Neural-network predictions for materials that may not exist (not calculations):

ML-r²SCAN+rVV10 run on CuAu(101)/Mo-terminated SrMoO3(001) stack (remark: this method failed a lab check) finished: interface separation energy = 1.60 J/m²
ML-r²SCAN+rVV10 run on Sc(0001) on Zr-ended SrZrO3(101) (orthorhombic perovskite structure) (remark: this method failed a lab check) finished: interface separation energy = 2.03 J/m²
ML-r²SCAN+rVV10 run on Pt(001) on ZrSi(111) (FeB structure) (remark: this method failed a lab check) finished: interface separation energy = 4.92 J/m²
ML-r²SCAN+rVV10 run on Au(001)/Al-terminated Ti2AlC(0001) stack (remark: this method failed a lab check) finished: interface separation energy = 3.21 J/m²